tetragonal Ag6BiSbSe8 (I-4m2); ML-DFT (r2SCAN); electrical resistivity at 300 K: 112 μΩ·cm
orthorhombic Mg3SnO5 (Cmcm); ML-DFT (r2SCAN); shear modulus μ: 84 GPa
GdNb3O9 (P21/m), (10-2) surface; an ML model of the study of adsorption in HSE06+D4 (starting from r2SCAN+U's structures); energy of adsorption of NH3 from the D4-corrected HSE06 hybrid functional: -1.1 eV
amorphous Hf1O1.45N0.36 on 4H-SiC; ML-r2SCAN with hybrid band edges (remark: a learned potential made the glass; this method failed a lab check); ΔE_c (insulator minus the semiconductor): 0.4 eV
P-3m1 PdTe2(0001) on Pmn21 Cu3PSe4(010); ML-r2SCAN+rVV10 with HSE06 band edges (remark: this method failed a lab check); n-type SBH: 0.6 eV
TiVGeC (P63mc); ML-DFT (r2SCAN); bulk elastic modulus: 179 GPa
triclinic C4H11AuBIN2 (P-1); ML-r2SCAN+rVV10; estimated E_g: 3.1 eV
monoclinic Bi24V2O41 (C2), one vanadium and one bismuth atom with their lattice sites swapped, charge: 0; ML-DFT (r2SCAN); antisite pair formation energy (nearby sites): 2.0 eV
monoclinic Lu2Nb3BO10 (Pc); ML-DFT (r2SCAN); ε_∞: 6.5
hexagonal Rb4BiPa3O12 (P6_3); ML-hybrid DFT (HSE06); estimated E_g: 3.1 eV
F-43m ScPdSb(100) on P4mm BaTiO3(100), fit 2; ML-r2SCAN+rVV10 with HSE06 band edges; VBO (film relative to the substrate): 3.5 eV
CsKBi2N2Cl8 (P-1); ML-r2SCAN+rVV10; conduction-band effective mass: 2.4 mₑ
trigonal Ni2PdTe6 (0001) (P-31m); ML-r2SCAN+rVV10; electron work function: 4.9 eV
tetragonal Au2AgAl (110) (P4/mmm); ML-DFT (r2SCAN); electron work function: 4.7 eV
monoclinic CaLa2B10O19 (C2); ML-DFT (r2SCAN); formation energy: -2.9 eV atom⁻¹
amorphous Se0.42Te0.28Ge0.25Sb0.05; an ML model of a learned potential; specific mass: 4.7 g/cm3
film of CrB on Cd2SeTe(110); ML-DFT (r2SCAN); γ_int: 2.2 J m⁻²
amorphous Al0.87Mg0.07Y0.06Ox; ML-r2SCAN+rVV10 (remark: a learned potential made the glass); formation energy per atom: -3.3 eV atom⁻¹
amorphous Co55Zr27Cu15B3; ML-DFT (r2SCAN) (remark: a learned potential made the glass); formation energy per atom: 0.0 eV atom⁻¹
trigonal Hf3ZrAs4 (10-12) (P3m1); ML-DFT (r2SCAN); H2O adsorption energy using the regularized-restored SCAN (r²SCAN) functional: -1.3 eV
LaAgGa (Imm2); ML-DFT (r2SCAN); ħω_p: 2.5 eV
amorphous Te0.73Ba0.27; ML-r2SCAN+rVV10 (remark: a learned potential made the glass); Young's modulus (Y): 24 GPa
Nb(100)/BeO(10-10) contact; ML-r2SCAN+rVV10 with HSE06 band edges (remark: this method failed a lab check); n-type SBH: 4.3 eV
monoclinic Cs2Hf4O9 (C2/m), at 300 K; ML-DFT (r2SCAN); isotopically pure κ_ph: 3.1 W/m-K
Na11Si4B3N12 (P-1), B vacancy; ML-hybrid DFT (HSE06) (remark: further charges may be stable); (1+/0) charge transition level above the VBM: 1.8 eV
Al2TiO5 (Pnnm); ML-DFT (r2SCAN); ε_∞: 3.7
hexagonal LaAgAl (P-62m); ML-DFT (r2SCAN); electrical resistivity at 300 K: 84 μΩ·cm
orthorhombic MgMoO3 (Pnma); ML-r2SCAN+U+rVV10; shear modulus μ: 93 GPa
Sc4Ta5Ti9N18 (P63/mmc); ML-DFT (r2SCAN); formation energy: -1.8 eV atom⁻¹
tetragonal Ga2TiO4 (I4_1/amd); ML-r2SCAN+U; conduction-band effective mass: 0.9 mₑ
monolayer WS2 on In(101); ML-r2SCAN+rVV10 with HSE06 band edges (remark: this method failed a lab check); n-type SBH: 0.3 eV
SrAg2GaAl (I4/m); ML-DFT (r2SCAN); shear modulus μ: 20 GPa